According to ML-r2SCAN+rVV10, TaOsSe4 (2L) (remark: this method failed a lab check) has an interlayer separation energy of 0.356 J m-2. At the ML-r2SCAN+rVV10 level, CaBr2 (2L) (remark: this method failed a lab check) shows an interlayer separation energy of 0.173 J m-2. At the ML-r2SCAN+rVV10 level, bilayer PbP2Te4 (remark: this method failed a lab check) shows an interlayer separation energy of 0.329 J m-2. According to ML-r2SCAN+rVV10, bilayer Ni3Se2O6Cl2 (remark: this method failed a lab check) has an interlayer separation energy of 0.282 J m-2. According to ML-r2SCAN+rVV10, bilayer AlGeTe3 (remark: this method failed a lab check) has an interlayer separation energy of 0.249 J m-2. According to ML-r2SCAN+rVV10, Ta2MnS6 (2L) (remark: this method failed a lab check) has an interlayer separation energy of 0.332 J m-2. At the ML-r2SCAN+rVV10 level, CuCl(OH) (2L) (remark: this method failed a lab check) shows an interlayer separation energy of 0.449 J m-2. According to ML-r2SCAN+rVV10, bilayer WPt2Te4 (remark: this method failed a lab check) has an interlayer separation energy of 0.415 J m-2. According to ML-r2SCAN+rVV10, SnPO3F (2L) (remark: this method failed a lab check) has an interlayer separation energy of 0.312 J m-2. According to ML-r2SCAN+rVV10, GeBi2S4 (2L) (remark: this method failed a lab check) has an interlayer separation energy of 0.285 J m-2. According to ML-r2SCAN+rVV10, ZnTe (2L) (remark: this method failed a lab check) has an interlayer separation energy of 0.287 J m-2. According to ML-r2SCAN+rVV10, 2L 1T-Nb2CSe2 (remark: this method failed a lab check) has an interlayer separation energy of 0.388 J m-2.